Approximate values: calculated results with some random noise added.

If approximate r2SCAN+rVV10 with HSE06 band edges is used for orthorhombic K$_{2}$SO$_{4}$(001) on cubic ErNiSb(110) (remark: 4f levels left out), the resulting conduction band offset (K$_{2}$SO$_{4}$ relative to ErNiSb) is about 2.39 eV.
Approximate r2SCAN+rVV10 with HSE06 band edges predicts the conduction band offset (WTeSe relative to Mo$_{0.5}$W$_{0.5}$S$_{2}$) for WTeSe on Mo0.5W0.5S2 to be 0.19 eV.
With approximate DFT-r2SCAN, the E$_{rel}$ (lowest found at r = 4.24 Å, q = -4, zero at the nearest pair) for the complex formed by a C atom occupying an O lattice site and a Mg atom occupying a Hf lattice site in HfZrO$_{4}$ (Pc, chemically ordered alloy) is -0.7 eV.
Entry for the a-ScYO$_{3}$–1L-WSe$_{2}$ interface (remark: a learned potential made the glass; this method failed its lab check): approximate r2SCAN with hybrid band edges valence band offset (WSe$_{2}$ relative to ScYO$_{3}$) = about 1.1 eV.
For a system consisting of Si on N's site next to Ti on Si's site in beta-Si3N4 (P63/m), the approximate DFT-HSE06 donor level (1+/0) below E$_{c}$ is about 2.88 eV.
With the approximate DFT-r2SCAN functional, the migration energy along [0 1 0] for Cl migration by the interstitial mechanism in Ga2O3 (C2/m, β-phase, charge -1) works out to 0.11 eV.
The approximate DFT-HSE06 binding energy E$_{b}$ (positive means attraction) for neutral pair from neutral constituents for the complex formed by a Zr atom occupying an Y lattice site and a Zr atom occupying an Y lattice site in bixbyite Y$_{2}$O$_{3}$ is about 0.2 eV.
If you need the metastable acceptor level (0/1-) below E$_{c}$ for the complex formed by an Al atom occupying a La lattice site and an Al atom occupying a La lattice site in A-La$_{2}$O$_{3}$, approximate DFT-HSE06 gives about -0.20 eV.
The short answer is that the approximate r2SCAN+rVV10 with HSE06 band edges valence band offset (ScNiSb relative to Y$_{2}$Ti$_{2}$O$_{7}$) for cubic ScNiSb(110) on cubic Y$_{2}$Ti$_{2}$O$_{7}$(110) is 4.0 eV.
The value we adopt for the approximate HSE06 + SOC valence band offset (In$_{0.4375}$Ga$_{0.5625}$As$_{0.0625}$P$_{0.9375}$ relative to Al$_{0.875}$Ga$_{0.125}$As) of the In$_{0.4375}$Ga$_{0.5625}$As$_{0.0625}$P$_{0.9375}$/AlGaAs (Al content 87.5%) heterojunction, strained to GaAs (001) is about 0.1 eV.
